{"compound": "a-SiO2/a-HfO2 (oxide layer: 75% Zr + 25% Nb)", "method": "ML-DFT (r2SCAN)", "remark": "a learned potential made the glass; this method failed a lab check; the HfO2 is largely crystalline", "threshold-voltage change (ΔVTH) [V]": -0.087}
{"compound": "a-SiO2/a-HfO2 (oxide layer: 75% Cs + 25% Sc)", "method": "ML-DFT (r2SCAN)", "remark": "a learned potential made the glass; this method failed a lab check; the HfO2 is largely crystalline", "threshold-voltage change (ΔVTH) [V]": -1.746}
{"compound": "a-SiO2/a-HfO2 (oxide layer: 75% Te + 25% Th)", "method": "ML-DFT (r2SCAN)", "remark": "a learned potential made the glass; this method failed a lab check; the HfO2 is largely crystalline", "threshold-voltage change (ΔVTH) [V]": -0.745}
{"compound": "amorphous SiO2/HfO2 with an oxide layer of 75% Ga and 25% B", "method": "ML-DFT (r2SCAN)", "remark": "a learned potential made the glass; this method failed a lab check; the HfO2 is largely crystalline", "threshold-voltage change (ΔVTH) [V]": 0.097}
{"compound": "a-SiO2/a-HfO2 (oxide layer: 75% Ge + 25% Be)", "method": "ML-DFT (r2SCAN)", "remark": "a learned potential made the glass; this method failed a lab check; the HfO2 is largely crystalline", "threshold-voltage change (ΔVTH) [V]": 0.012}
{"compound": "a-SiO2/a-HfO2 (oxide layer: 75% Zr + 25% Te)", "method": "ML-DFT (r2SCAN)", "remark": "a learned potential made the glass; this method failed a lab check; the HfO2 is largely crystalline", "threshold-voltage change (ΔVTH) [V]": -0.308}
{"compound": "amorphous SiO2/HfO2 with an oxide layer of Sr, at 3.6×10¹⁴ cations/cm²", "method": "ML-DFT (r2SCAN)", "remark": "a learned potential made the glass; this method failed a lab check; the HfO2 is largely crystalline", "threshold-voltage change (ΔVTH) [V]": -1.148}
{"compound": "amorphous SiO2/HfO2 with an oxide layer of 50% Gd and 50% Th", "method": "ML-DFT (r2SCAN)", "remark": "a learned potential made the glass; this method failed a lab check; the HfO2 is largely crystalline", "threshold-voltage change (ΔVTH) [V]": -0.404}
{"compound": "a-SiO2/a-HfO2 (oxide layer: 50% Li + 50% W)", "method": "ML-DFT (r2SCAN)", "remark": "a learned potential made the glass; this method failed a lab check; the HfO2 is largely crystalline", "threshold-voltage change (ΔVTH) [V]": -0.651}
{"compound": "a-SiO2/a-HfO2 (oxide layer: 75% Pb + 25% Ta)", "method": "ML-DFT (r2SCAN)", "remark": "a learned potential made the glass; this method failed a lab check; the HfO2 is largely crystalline", "threshold-voltage change (ΔVTH) [V]": -0.729}
{"compound": "amorphous SiO2/HfO2 with an oxide layer of 75% Ba and 25% Ge", "method": "ML-DFT (r2SCAN)", "remark": "a learned potential made the glass; this method failed a lab check; the HfO2 is largely crystalline", "threshold-voltage change (ΔVTH) [V]": -1.127}
{"compound": "amorphous SiO2/HfO2 with an oxide layer of 50% Ba and 50% Ga", "method": "ML-DFT (r2SCAN)", "remark": "a learned potential made the glass; this method failed a lab check; the HfO2 is largely crystalline", "threshold-voltage change (ΔVTH) [V]": -0.747}
{"compound": "SiO2/HfO2 (amorphous, oxide dipole layer with Tc/Y = 50/50, Tc + Y dose: 3.6×10¹⁴ atoms/cm²)", "method": "ML-DFT (r2SCAN)", "remark": "a learned potential made the glass; this method failed a lab check; the HfO2 is largely crystalline", "threshold-voltage change (ΔVTH) [V]": -0.296}
{"compound": "a-SiO2/a-HfO2 (oxide layer: 50% B + 50% Ge)", "method": "ML-DFT (r2SCAN)", "remark": "a learned potential made the glass; this method failed a lab check; the HfO2 is largely crystalline", "threshold-voltage change (ΔVTH) [V]": -0.146}
{"compound": "a-SiO2/a-HfO2 (oxide layer: 50% Nd + 50% U)", "method": "ML-DFT (r2SCAN)", "remark": "a learned potential made the glass; this method failed a lab check; the HfO2 is largely crystalline", "threshold-voltage change (ΔVTH) [V]": -0.281}
{"compound": "a-SiO2/a-HfO2 (oxide layer: 75% V + 25% Ho)", "method": "ML-DFT (r2SCAN)", "remark": "a learned potential made the glass; this method failed a lab check; the HfO2 is largely crystalline", "threshold-voltage change (ΔVTH) [V]": -0.195}
{"compound": "a-SiO2/a-HfO2 (oxide layer: 50% Pa + 50% Gd)", "method": "ML-DFT (r2SCAN)", "remark": "a learned potential made the glass; this method failed a lab check; the HfO2 is largely crystalline", "threshold-voltage change (ΔVTH) [V]": -0.222}
{"compound": "a-SiO2/a-HfO2 (oxide layer: 50% La + 50% Ga)", "method": "ML-DFT (r2SCAN)", "remark": "a learned potential made the glass; this method failed a lab check; the HfO2 is largely crystalline", "threshold-voltage change (ΔVTH) [V]": -0.363}
{"compound": "SiO2/HfO2 (amorphous, oxide dipole layer with C/Yb = 50/50, C + Yb dose: 3.6×10¹⁴ atoms/cm²)", "method": "ML-DFT (r2SCAN)", "remark": "a learned potential made the glass; this method failed a lab check; the HfO2 is largely crystalline", "threshold-voltage change (ΔVTH) [V]": -0.293}
{"compound": "a-SiO2/a-HfO2 (oxide layer: 75% Ca + 25% Ta)", "method": "ML-DFT (r2SCAN)", "remark": "a learned potential made the glass; this method failed a lab check; the HfO2 is largely crystalline", "threshold-voltage change (ΔVTH) [V]": -0.703}
{"compound": "amorphous SiO2/HfO2 with a dipole layer of Ce oxide (10.9×10¹⁴ cations/cm²)", "method": "ML-DFT (r2SCAN)", "remark": "a learned potential made the glass; this method failed a lab check; the HfO2 is largely crystalline", "threshold-voltage change (ΔVTH) [V]": -0.486}
{"compound": "amorphous SiO2/HfO2 with an oxide layer of 75% Ba and 25% Ti", "method": "ML-DFT (r2SCAN)", "remark": "a learned potential made the glass; this method failed a lab check; the HfO2 is largely crystalline", "threshold-voltage change (ΔVTH) [V]": -1.120}
{"compound": "a-SiO2/a-HfO2 (oxide layer: 50% Sr + 50% Ta)", "method": "ML-DFT (r2SCAN)", "remark": "a learned potential made the glass; this method failed a lab check; the HfO2 is largely crystalline", "threshold-voltage change (ΔVTH) [V]": -0.639}
{"compound": "a-SiO2/a-HfO2 (oxide layer: 75% Ca + 25% Dy)", "method": "ML-DFT (r2SCAN)", "remark": "a learned potential made the glass; this method failed a lab check; the HfO2 is largely crystalline", "threshold-voltage change (ΔVTH) [V]": -0.770}
{"compound": "amorphous SiO2/HfO2 with an oxide layer of 50% Ag and 50% Rb", "method": "ML-DFT (r2SCAN)", "remark": "a learned potential made the glass; this method failed a lab check; the HfO2 is largely crystalline", "threshold-voltage change (ΔVTH) [V]": -1.546}
{"compound": "SiO2/HfO2 (amorphous, oxide dipole layer with Nd/Li = 50/50, Nd + Li dose: 3.6×10¹⁴ atoms/cm²)", "method": "ML-DFT (r2SCAN)", "remark": "a learned potential made the glass; this method failed a lab check; the HfO2 is largely crystalline", "threshold-voltage change (ΔVTH) [V]": -0.751}
{"compound": "a-SiO2/a-HfO2 (oxide layer: 75% Y + 25% In)", "method": "ML-DFT (r2SCAN)", "remark": "a learned potential made the glass; this method failed a lab check; the HfO2 is largely crystalline", "threshold-voltage change (ΔVTH) [V]": -0.330}
{"compound": "a-SiO2/a-HfO2 (oxide layer: 50% Be + 50% U)", "method": "ML-DFT (r2SCAN)", "remark": "a learned potential made the glass; this method failed a lab check; the HfO2 is largely crystalline", "threshold-voltage change (ΔVTH) [V]": -0.057}
{"compound": "amorphous SiO2/HfO2 with an oxide layer of 75% Th and 25% Pr", "method": "ML-DFT (r2SCAN)", "remark": "a learned potential made the glass; this method failed a lab check; the HfO2 is largely crystalline", "threshold-voltage change (ΔVTH) [V]": -0.441}
{"compound": "a-SiO2/a-HfO2 (oxide layer: 50% B + 50% Ti)", "method": "ML-DFT (r2SCAN)", "remark": "a learned potential made the glass; this method failed a lab check; the HfO2 is largely crystalline", "threshold-voltage change (ΔVTH) [V]": -0.112}
{"compound": "a-SiO2/a-HfO2 (oxide layer: 75% V + 25% W)", "method": "ML-DFT (r2SCAN)", "remark": "a learned potential made the glass; this method failed a lab check; the HfO2 is largely crystalline", "threshold-voltage change (ΔVTH) [V]": -0.221}
{"compound": "a-SiO2/a-HfO2 (oxide layer: 75% Al + 25% Cs)", "method": "ML-DFT (r2SCAN)", "remark": "a learned potential made the glass; this method failed a lab check; the HfO2 is largely crystalline", "threshold-voltage change (ΔVTH) [V]": -0.529}